Values estimated by a neural network for real and hypothetical materials (not first-principles results).

Q: What does ML-r2SCAN with HSE06 band edges give for a phosphorus substitutional on silicon (PSi) in SiC (P63mc) (remark: further charges may be stable)?
A: The transition level ε(0/-1) measured from the VBM is 3.2 eV.

Task: estimate the ML-r2SCAN+rVV10 with HSE06 band edges result for Ti on Nb's site in Tl3NbSe4 (Amm2) (remark: further charges may be stable).
Answer: transition level ε(0/-1) measured from the VBM 0.1 eV

Q: What does ML-HSE06 give for a nitrogen substitutional on oxygen (NO) in CuAlO2 (R-3m) (remark: further charges may be stable)?
A: The transition level ε(0/-1) measured from the VBM is 0.7 eV.

Q: What does ML-r2SCAN with HSE06 band edges give for a nitrogen substitutional on oxygen (NO) in BaLa2ZnO5 (I4/mcm) (remark: further charges may be stable)?
A: The transition level ε(0/-1) measured from the VBM is 1.7 eV.

Task: estimate the ML-r2SCAN+rVV10 with HSE06 band edges result for a chlorine substitutional on sulfur (ClS) in SrS3 (Aea2) (remark: further charges may be stable).
Answer: transition level ε(0/-1) measured from the VBM 0.3 eV

Task: estimate the ML-HSE06 result for a chromium substitutional on gallium (CrGa) in Ca5Ga6O14 (Cmc21) (remark: further charges may be stable).
Answer: transition level ε(0/-1) measured from the VBM 4.4 eV

Q: What does ML-HSE06 give for C on P's site in InGa2P3 (R-3c) (remark: further charges may be stable)?
A: The transition level ε(0/-1) measured from the VBM is 0.0 eV.

Task: estimate the ML-r2SCAN with HSE06 band edges result for a nitrogen substitutional on sulfur (NS) in AgInSeS (Cc) (remark: further charges may be stable).
Answer: transition level ε(0/-1) measured from the VBM 0.5 eV

Q: What does ML-r2SCAN with HSE06 band edges give for Te on Sn's site in KSnAsS4 (P21/c) (remark: further charges may be stable)?
A: The transition level ε(0/-1) measured from the VBM is 1.7 eV.

Task: estimate the ML-HSE06 result for a niobium substitutional on tungsten (NbW) in Mg2W3O8 (P63mc) (remark: further charges may be stable).
Answer: transition level ε(0/-1) measured from the VBM 1.5 eV

Q: What does ML-PBE0 give for a niobium substitutional on hafnium (NbHf) in HfO2 (P21/c) (remark: further charges may be stable)?
A: The transition level ε(0/-1) measured from the VBM is 4.7 eV.

Q: What does ML-r2SCAN with HSE06 band edges give for a nitrogen substitutional on oxygen (NO) in Ca2TiO3F2 (P4/nmm) (remark: further charges may be stable)?
A: The transition level ε(0/-1) measured from the VBM is 1.9 eV.

Q: What does ML-DD-RSH-CAM give for a cobalt substitutional on beryllium (CoBe) in LiBeN (P21/c) (remark: further charges may be stable)?
A: The transition level ε(0/-1) measured from the VBM is 4.1 eV.

Task: estimate the ML-PBE0 result for a tungsten substitutional on titanium (WTi) in TiO2 (P21/c) (remark: further charges may be stable).
Answer: transition level ε(0/-1) measured from the VBM 3.8 eV

Q: What does ML-HSE06 give for neptunium on the sulfur site (NpS) in CeNpS3 (Pnma) (remark: further charges may be stable)?
A: The transition level ε(0/-1) measured from the VBM is 1.1 eV.

Task: estimate the ML-HSE06 result for an iron substitutional on yttrium (FeY) in Ba2Y(CO3)2F3 (Pbcn) (remark: further charges may be stable).
Answer: transition level ε(0/-1) measured from the VBM 2.5 eV

Q: What does ML-HSE06 give for a titanium substitutional on tin (TiSn) in Ag2HgSnTe3Zn (Cm) (remark: further charges may be stable)?
A: The transition level ε(0/-1) measured from the VBM is 0.4 eV.

Task: estimate the ML-r2SCAN with HSE06 band edges result for a lithium substitutional on calcium (LiCa) in double perovskite Ca3TeO6 (remark: further charges may be stable).
Answer: transition level ε(0/-1) measured from the VBM 1.3 eV

Task: estimate the ML-DD-RSH-CAM result for the hydrogen interstitial (H_{i}) in LiMgInO3 (Imm2) (remark: further charges may be stable).
Answer: transition level ε(0/-1) measured from the VBM 5.6 eV

Q: What does ML-r2SCAN+rVV10 with HSE06 band edges give for a chlorine substitutional on sulfur (ClS) in W2MoS6 (P-6m2) (remark: further charges may be stable)?
A: The transition level ε(0/-1) measured from the VBM is 1.5 eV.

Task: estimate the ML-DD-RSH-CAM result for a carbon substitutional on antimony (CSb) in MgGaSbTe (R3m) (remark: further charges may be stable).
Answer: transition level ε(0/-1) measured from the VBM 0.0 eV

Q: What does ML-DD-RSH-CAM give for a missing silver atom (VAg) in Ag2CdSnTe4 (I-42m) (remark: further charges may be stable)?
A: The transition level ε(0/-1) measured from the VBM is 0.0 eV.

Q: What does ML-r2SCAN+rVV10 with HSE06 band edges give for a tin substitutional on bismuth (SnBi) in LaBi3Se6 (P21/m) (remark: further charges may be stable)?
A: The transition level ε(0/-1) measured from the VBM is 0.6 eV.

Q: What does ML-HSE06 give for potassium on the selenium site (KSe) in KB3Se5 (P21212) (remark: further charges may be stable)?
A: The transition level ε(0/-1) measured from the VBM is 2.0 eV.

Task: estimate the ML-r2SCAN with HSE06 band edges result for a titanium substitutional on niobium (TiNb) in ZnZrNb2O8 (P2) (remark: further charges may be stable).
Answer: transition level ε(0/-1) measured from the VBM 1.0 eV

Task: estimate the ML-HSE06 result for Cl on O's site in Bi14O16(SeO4)5 (C2) (remark: further charges may be stable).
Answer: transition level ε(0/-1) measured from the VBM 2.3 eV

Task: estimate the ML-HSE06 result for an arsenic substitutional on oxygen (AsO) in SrAl2Sb2O7 (R32) (remark: further charges may be stable).
Answer: transition level ε(0/-1) measured from the VBM 2.5 eV

Task: estimate the ML-r2SCAN+rVV10 with HSE06 band edges result for tellurium on the cesium site (TeCs) in Cs3YTe3 (C2/m) (remark: further charges may be stable).
Answer: transition level ε(0/-1) measured from the VBM 1.2 eV

Q: What does ML-r2SCAN with HSE06 band edges give for interstitial H in Sr6Pd5O15 (C2) (remark: further charges may be stable)?
A: The transition level ε(0/-1) measured from the VBM is 2.0 eV.

Q: What does ML-r2SCAN+rVV10 with HSE06 band edges give for a nitrogen substitutional on tellurium (NTe) in Li3TbTe3 (R-3) (remark: further charges may be stable; 4f levels left out)?
A: The transition level ε(0/-1) measured from the VBM is 0.2 eV.

Q: What does ML-DD-RSH-CAM give for N on O's site in YOF (R-3m) (remark: further charges may be stable)?
A: The transition level ε(0/-1) measured from the VBM is 3.8 eV.

Q: What does ML-r2SCAN with HSE06 band edges give for Y on Na's site in Na3SbTe3 (R3c) (remark: further charges may be stable)?
A: The transition level ε(0/-1) measured from the VBM is 1.7 eV.